Machine-learning estimates (not calculations)

According to ML-r²SCAN, the (100) surface of La12Ni6Sn (Im-3) has an E_surf of 0.86 J/m2.